ML-r2SCAN+rVV10 with HSE06 band edges gives interstitial Ca in Ca5SnTe6 [I-42m] (remark: further charges may be stable) a (0/+) CTL above the VBM of 1.64 eV.
ML-r2SCAN+rVV10 gives F8Sc2Sr [I-42m, tetragonal] (for T = 300 K) a lattice thermal conductivity κl in the absence of isotopic disorder of 2.26 W/m·K.
ML-r²SCAN predicts that the (001) surface of AlHfNb2Ni14Ti4 [C2, monoclinic] has an E_vac − EF of 4.48 eV.
ML-RPBE gives the (21-30) surface of AuNTi2 MAX phase a H adsorption energy (RPBE) of -0.65 eV.